Machine-learning estimates, not calculations

α-SnO (P4/nmm), nearest-neighbour configuration of the N_O substitutional defect and the Mo-on-Sn substitution / surrogate HSE06 / binding energy when E_F lies at mid-gap: 0.83 eV